VAs2 [Pa-3, no. 205]
functional: ML-r²SCAN+rVV10
plasma frequency ω_p: 1.94 eV